Estimated by a model fitted to DFT

{"formula": "tetragonal Ti5Te4 (110) grown on rhombohedral BaTiF6 (10-10)", "xc": "ML-estimated r2SCAN+rVV10", "remark": "this method failed a lab check: work of separation", "work of separation [J/m²]": 0.43}
{"formula": "B2 HoMg (110) grown on cubic Si (110)", "xc": "ML-estimated r2SCAN+rVV10", "remark": "this method failed a lab check: work of separation", "work of separation [J/m²]": 3.1}
{"formula": "cubic InAs (111)A grown on rhombohedral NiTiO3 (0001)", "xc": "ML-estimated r2SCAN+rVV10", "work of separation [J/m²]": 1.23}
{"formula": "cubic Co2MnSi (110) grown on rhombohedral NaLuS2 (10-14)", "xc": "ML-estimated r2SCAN+rVV10", "remark": "this method failed a lab check: work of separation", "work of separation [J/m²]": 1}
{"formula": "P-62m Pd2Ge(11-21) on Pm-3m PaIr3(111)", "xc": "ML-estimated r2SCAN+rVV10", "work of separation [J/m²]": 3.48}
{"formula": "Pca21 PtGeSe(010) on F-43m CdS(110)", "xc": "ML-estimated r2SCAN+rVV10", "work of separation [J/m²]": 0.39}
{"formula": "hexagonal Zr (10-11) grown on cubic YPt3 (110)", "xc": "ML-estimated r2SCAN+rVV10", "work of separation [J/m²]": 5.47}
{"formula": "Fm-3m Cu(100) on P6/mmm YB2(10-10)", "xc": "ML-estimated r2SCAN+rVV10", "work of separation [J/m²]": 4.02}
{"formula": "cubic ScSe (100) grown on tetragonal Ta2Se (001)", "xc": "ML-estimated r2SCAN+rVV10", "work of separation [J/m²]": 0.46}
{"formula": "cubic ZnS (110) grown on orthorhombic YAlO3 (100)", "xc": "ML-estimated r2SCAN+rVV10", "work of separation [J/m²]": 1.44}
{"formula": "Fm-3m Rh(111) on Fm-3m Ca(110)", "xc": "ML-estimated r2SCAN+rVV10", "work of separation [J/m²]": 3.05}
{"formula": "cubic Fe (111) grown on orthorhombic SrGd2O4 (100)", "xc": "ML-estimated r2SCAN+rVV10", "remark": "this method failed a lab check: work of separation", "work of separation [J/m²]": 1.04}
{"formula": "α-B6O (01-12) grown on rhombohedral LaAlO3 (01-12)", "xc": "ML-estimated r2SCAN+rVV10", "work of separation [J/m²]": 2.45}
{"formula": "P63/mmc Ti3AlC2(0001) on Pnma Sr2Si(100)", "xc": "ML-estimated r2SCAN+rVV10", "remark": "this method failed a lab check: work of separation", "work of separation [J/m²]": 1.84}
{"formula": "D03 Fe3Al (110) grown on orthorhombic RuP2 (101)", "xc": "ML-estimated r2SCAN+rVV10", "remark": "this method failed a lab check: work of separation", "work of separation [J/m²]": 3.47}
{"formula": "hexagonal Ru7B3 (10-10) grown on post-perovskite CaPtO3 (010)", "xc": "ML-estimated r2SCAN+rVV10", "remark": "this method failed a lab check: work of separation", "work of separation [J/m²]": 2.7}